| Compound | Symmetry | Functional | Static dielectric constant ε0 |
|---|---|---|---|
| rhombohedral lanthanum cobalt manganite (La2CoMnO6) | R-3, No. 148 | ML-r²SCAN+U and HSE06 | 26.0 |
| tetragonal Co1 O4 Sb2 | P4_2/m, No. 84 | ML-r²SCAN+U and PBEsol+U | 10.9 |
| monoclinic B1 Ni5 O12 Zr3 | P2, No. 3 | ML-r²SCAN+U and HSE06 | 14.7 |
| monoclinic Cr1 Ga2 K2 Li1 O6 | P2_1, No. 4 | ML-DFT-r2SCAN | 8.6 |
| trigonal Br6 In1 Rb1 V1 | P-31c, No. 163 | ML-r²SCAN+U+rVV10 and HSE06 | 5.33 |
| Ba10Mg3Zn2Cr5N20 | Pmmn | ML-DFT-r2SCAN | 20.0 |
| rhombohedral Ga1 Ge1 P1 Si1 | R3m, No. 160 | ML-DFT-r2SCAN | 12.7 |
| monoclinic Cs4 Li2 Mo3 O9 | P2_1/c, No. 14 | ML-r²SCAN+U, with HSE06's ε∞ | 9.8 |
| rhombohedral Mg3 Ni3 O8 Pd1 | R-3m, No. 166 | ML-r²SCAN+U and HSE06 | 9.3 |
| rhombohedral Li1 S2 Sb1 | R-3, No. 148 | ML-DFT-r2SCAN | 23.9 |
| orthorhombic Cd1 Cu4 P4 S6 Se5 | Cmc2_1, No. 36 | ML-r²SCAN+rVV10 and HSE06 | 8.7 |
| monoclinic calcium metasilicate (CaSiO3) | P2_1/c, No. 14 | ML-r²SCAN+U, with HSE06's ε∞ | 7.6 |